Formula, Space group, Case, Functional, Migration energy [eV]
HgSe, F-43m, "Hg vacancy hopping, path: the easiest", ML-r2SCAN+rVV10 on a learned potential's paths, 0.70
Pb4Zr3TiO12, I4mm, "Pb vacancy hopping, ion charge: 2, path: the easiest", ML-HSE06 on a learned potential's paths, 2.92
TiAl3, I4/mmm, "Al vacancy hopping, path: the easiest", ML-r2SCAN on a learned potential's paths, 1.00
BaNa2Li4Ca2O6, Pm, "Na migration by the interstitial mechanism, charge: 3, path: the easiest", ML-HSE06 on a learned potential's paths, 0.28
YCo2Sn, Pmma, "Co vacancy hopping, path: the easiest", ML-r2SCAN on a learned potential's paths, 1.26
OsAsS, Pbca, "S interstitial migration, path: the easiest", ML-HSE06 on a learned potential's paths, 1.00
VO(SO4), Cc, "vanadium interstitial migration, ion charge: 1, path: the easiest", ML-HSE06 on a learned potential's paths, 1.14
TiPd3, P6_3/mmc, "Pd vacancy hopping, path: the easiest", ML-r2SCAN on a learned potential's paths, 1.23